At the ML-HSE06 with spin–orbit coupling level, the ZnSe0.3125Te0.6875/AlAs0.4375Sb0.5625 heterojunction, strained to MgS0.45Se0.55 (001) (remark: this method failed a lab check) shows a conduction band step from the first layer to the second layer of -0.2 eV.

At the ML-HSE06 with spin–orbit coupling level, the GaAs0.625P0.375/In0.25Ga0.75P heterojunction, strained to GaAs (001) (remark: this method failed a lab check) shows a conduction band step from the first layer to the second layer of 0.0 eV.

According to ML-HSE06 with spin–orbit coupling, the AlAs0.75P0.25/CdSe heterojunction, strained to InP (110) (remark: this method failed a lab check) has a conduction band step from the first layer to the second layer of -0.7 eV.

At the ML-HSE06 with spin–orbit coupling level, Al0.875Ga0.125Sb/In0.8125Al0.1875P on InP(001) (remark: this method failed a lab check) shows a conduction band step from the first layer to the second layer of -0.3 eV.